Within ML-r2SCAN+rVV10, BiSe₉ glass (remark: a learned potential made the glass) is found to have a Young's modulus of 13 GPa. Within ML-HSE06+SOC, the junction between Ge₀.₅Si₀.₅ and Ge₀.₁₈₇₅Si₀.₈₁₂₅ grown on Si₀.₂₅Ge₀.₇₅(001) (remark: this method failed a lab check) is found to have an electron barrier from the first layer into the second of -0.3 eV. Within ML-r2SCAN+rVV10, rhombohedral La₅Se₈Ti₃ (space group R3̄m, no. 166) is found to have a formation energy of -1.9 eV/atom. Na2(NH3)H2 (space group Cm) was studied in ML-r2SCAN+rVV10, where its hole mass equals 2.3 m_e. Within ML-DFT-r2SCAN, the (011̄2) face of trigonal Co₃FeGe₂ (space group P3̄m1, no. 164) is found to have a work function of 4.7 eV. tetragonal F₄LiSr (space group I4/mcm, no. 140) was studied in ML-DFT-HSE06, where its electronic permittivity equals 2.3. Within ML-r2SCAN+rVV10, Al2GeO5 (space group Cmcm) is found to have an electron effective mass of 0.4 m_e. Within ML-DFT-HSE06, Tm substituting for Zn in tetragonal zinc tin diphosphide (space group I4̄2d, no. 122) (remark: further charges may be stable; 4f levels left out) is found to have a transition level above valence band (+1/0) of 1.6 eV. Within ML-r2SCAN, without spin-orbit coupling, averaged at 300 K, over all directions, triclinic Al₂As₅Ba₃In (space group P1̄, no. 2) is found to have a mean hole mass of 1.0 mₑ. Within ML-DFT-r2SCAN, monoclinic Fe₃Ga₅O₁₂ (space group C2/c, no. 15) is found to have a shear modulus of 74 GPa. tetragonal Ba₂OSiZn (space group P4/mmm, no. 123) was studied in ML-r2SCAN+rVV10, where its estimated band gap equals 0.0 eV. Within ML-DFT-HSE06, Ca substituting for K in orthorhombic Cu₂KNbSe₄ (space group Ama2, no. 40) (remark: further charges may be stable) is found to have a transition level above valence band (+1/0) of 1.7 eV. HfB₂(0001) deposited on PdF₄(100) was studied in ML-r2SCAN+rVV10 (remark: this method failed a lab check), where its work of separation equals 6.8 J/m². amorphous Al0.5Si0.5O1.07N0.46 on GaN was studied in ML-r2SCAN with hybrid band edges (remark: a learned potential made the glass; this method failed a lab check), where its electron barrier equals 2.9 eV. Within ML-r2SCAN with HSE06 band edges, C substituting for Mn in monoclinic Ca₅MnP₄ (space group Cm, no. 8) (remark: further charges may be stable) is found to have a transition level above valence band (0/-1) of 1.2 eV. tetragonal GeLa₂Sr₅ (space group I4/mcm, no. 140) was studied in ML-DFT-r2SCAN, where its estimated band gap equals 0.0 eV.